Estimates, from a fitted model

# ML-estimated volume per atom V₀ [Å³/atom]; ML-estimated formation enthalpy [eV/atom]
Al3B2Cl3O6 | 15.94 -2.76
KNbGeS5 | 24.4 -0.95
Pr2Cu7P4 | 15.33 -0.63
CsTcAgNO4 | 19.05 -1.18
C4H7S8V [P-1] | 15.26 -0.10
Mg2Os2S7 | 17.89 -0.78
ZnP2H8Ge3S6 | 17.41 -0.27
Ta2GeWO9 | 12.43 -2.54
SrSnRh | 24.5 -0.66
PtAlO4 | 9.75 -1.77
Sc11Pd4 | 21.4 -0.56
Ag0.8H5C7.2BrN3F2O | 12.27 -0.24
YbB2O5 | 9.83 -3.13
Na5AgGe2Se7 | 25.7 -0.85
Si4.4Ge0.6NF5 | 16.69 -2.02
LaTa2 | 23.3 0.06
LuLaF4 | 15.84 -3.82
TiCuCl6 [P-1] | 23.9 -1.38
RbHoZnTe3 [Cmcm] | 33.9 -1.22
MnSb12O20 | 16.24 -1.52
Sr3W2O9 | 13.16 -2.87
Na2Ag4S3 | 20.2 -0.52
Cs2Co2Be3F12 [P213] | 14.79 -3.07
Br8Hg2Rb2Ti | 33.6 -1.32